# Values estimated by a neural network for real and hypothetical materials

Within ML-r2SCAN, LaGa5Bi2O12 (P-1) is found to have an orientation-averaged linear expansion coefficient α(300 K) of 5.5 10⁻⁶/K. Within ML-r2SCAN, Sn6Fe12Hf11B8 (Pmmn, #59) is found to have a Drude plasma energy ħΩ_p of 1.52 eV. Within ML-r2SCAN+rVV10, the orthorhombic platinum tetrafluoride (100)/cubic SrHg(111) interface (remark: this method failed a lab check) is found to have a W_sep of 4.19 J m-2. indium monoselenide (0001) (P6_3/mmc)/orthorhombic barium bromide (100) was studied in ML-r2SCAN+rVV10 with HSE06 band edges, where its valence band offset Ev(InSe) − Ev(BaBr2) equals 1.90 eV. RuCuF6 (P-1, #2) was studied in ML-r2SCAN (remark: without LO-TO splitting), where its top zone-centre optical mode equals 610 cm⁻¹. the scandium dodecaboride/zinc telluride (110) contact was studied in ML-r2SCAN, where its interface energy E_int equals 1.72 J m-2. AgBaAlO3 (C2/c) was studied in ML-r2SCAN, where its predicted VBM–CBM gap equals 2.36 eV. Within ML-PBEsol+SOC, Ir3Pd (P6_3/mmc, #194) is found to have an electron-phonon resistivity at 300 K of 17.5 μΩ cm.